Properties predicted by machine learning:

Calculations on LiCa3RuO6 in R-3c with ML-r2SCAN+U and HSE06 yield an electronic part of the relative permittivity (εel) of 4.39.

With ML-r2SCAN+rVV10 with HSE06 band edges, we obtain for the single-layer GaS/NiSi2(110) interface (remark: this method failed a lab check) an electron Schottky barrier of 1.08 eV.

Calculations on BaZnPo2Se6 in R-3m with ML-HSE06, on the structure from r2SCAN+D4 yield an ion-clamped dielectric constant from the HSE06 hybrid functional of 11.7.

With ML-r2SCAN+rVV10, we obtain for the Tl(0001)/rock salt-structured VC(001) interface (remark: this method failed a lab check) a work of interfacial separation per unit area of 1.04 J/m².

With ML-HSE06, we obtain for kieserite-type CoSeO4·H2O an electronic part of the relative permittivity (εel) of 2.89.

Calculations on Lu15BiZr16O56 in C2 with ML-r²SCAN yield an electronic part of the relative permittivity (εel) of 4.46.

With ML-r²SCAN, we obtain for Cs4Dy3BiS8 in R-3m a shear modulus of 26.7 GPa.

With ML-r2SCAN+U, we obtain for Te and Co on each other's sites in CrCoTeO7 in P-1 (charge: 0) a formation energy of a close antisite pair of 1.69 eV.